La3Nd3Si12W2O36 (P3), O vacancy, in the growth that favours it most; ML-r2SCAN with HSE06 band edges (remark: further charges may be stable); formation energy with Fermi level in mid gap 2.04 eV